Calculated results with some random noise added

| Crystal | Space group | System | Method | Remark | Result |
|---|---|---|---|---|---|
| m-HfO2 | - | pair made of silicon on the hafnium site and interstitial nitrogen (Si_Hf–N_i) | approximate HSE06 | - | (+3/+2) charge transition level above the VBM 1.32 eV |
| α-Al2O3 | R-3c | pair made of calcium on the aluminum site and zirconium on the aluminum site (Ca_Al–Zr_Al) | approximate HSE06 | - | (0/-1) charge transition level above the VBM 6.3 eV |
| ordered Hf0.5Zr0.5O2 | Pc | pair made of carbon on the oxygen site and lanthanum on the zirconium site (C_O–La_Zr), ordered alloy structure | approximate HSE06 | - | (-1/-3) charge transition level above the VBM 3.85 eV |
| cubic Y2O3 | Ia-3 | N on O's site next to Si on Y's site | approximate HSE06 | - | (+2/+1) charge transition level above the VBM 1.9 eV |
| wurtzite GaN | - | pair made of magnesium on the gallium site and interstitial fluorine (Mg_Ga–F_i) | approximate HSE06 | Mg_Ga–F_i can rearrange into a lower defect | (-1/-2) charge transition level above the VBM 1.51 eV |
| InGaZnO4 | P2/m | pair made of lithium on the zinc site and lithium on the zinc site (Li_Zn–Li_Zn), ordered alloy structure | approximate HSE06 | - | (-1/-2) charge transition level above the VBM 1.4 eV |
| beta-Ga2O3 | C2/m | pair made of calcium on the gallium site and chlorine on the oxygen site (Ca_Ga–Cl_O) | approximate HSE06 | - | (+1/0) charge transition level above the VBM 0.58 eV |